# ML estimates for materials that may not exist

Formula; Space group; System; Functional; Remark; Result
MgCr2Te4; Fd-3m; nitrogen substitutional on tellurium; ML-hybrid DFT (HSE06); further charges may be stable; ε(0/-1) − Ev 0.09 eV
film of CuAu(101) on MgO(001); -; -; ML-r²SCAN+rVV10 with HSE06 band edges; -; n-SBH 4.05 eV
SrFe2O3; P1; iron antisite on the strontium site, under the most favorable growth conditions for the defect; ML-r²SCAN with HSE06 band edges; further charges may be stable; E_form (EF at midgap) 1.49 eV
RbK2YbV2O8; P-3m1; -; ML-DFT (r2SCAN); -; shear modulus G 30.7 GPa
amorphous Ta0.66Si0.28N0.06; -; -; ML-DFT (r2SCAN); a learned potential made the glass; density ρ 13.29 g/cm^3
Cd0.125Mg0.875S/Ge0.875Sn0.125 on GaAs(001); -; -; ML-HSE06 + SOC; this method failed a lab check; valence-band offset (Cd0.125Mg0.875S minus Ge0.875Sn0.125) -2.49 eV
Ca3SbN(112) slab; Pnma; -; ML-r²SCAN+rVV10; -; surface energy per unit area 1.07 J m⁻²
amorphous La0.52Si0.42Ti0.06O1.74; -; -; an ML model of a learned potential; -; density ρ 4.72 g/cm^3
LiPaO2(NbO4)·4H2O; P4/n; -; ML-r²SCAN and r²SCAN+rVV10; -; static relative permittivity 8.0
interface of In0.0625Al0.875Ga0.0625As with In0.375Ga0.625P on a (001) InP substrate; -; -; ML-HSE06 + SOC; this method failed a lab check; conduction-band offset (In0.375Ga0.625P minus In0.0625Al0.875Ga0.0625As) -0.17 eV
Ga2Si2O7; P21/c; Fe on O's site, in the growth that favours it most; ML-r²SCAN with HSE06 band edges; further charges may be stable; E_form (EF at midgap) 2.24 eV
NaInS; C2/m; -; ML-DFT (r2SCAN); -; ΔEf -0.87 eV per atom
amorphous silicon aluminum lanthanum oxynitride (Si0.48Al0.27La0.25O0.781N0.639); -; -; ML-r²SCAN with HSE06's shift; "a learned potential made the glass; this method failed a lab check"; predicted Tauc-plot optical bandgap 4.50 eV
amorphous In0.9Hf0.06W0.04Ox; -; -; ML-DFT (r2SCAN); a learned potential made the glass; dielectric constant κ (static) 17.2
ML MoTe2 supported on Sn(101); -; -; ML-r²SCAN+rVV10; -; unrelaxed W_sep 0.40 J m⁻²
ZnIn2Te2S2; R-3; -; ML-hybrid DFT (HSE06); -; predicted band gap 1.94 eV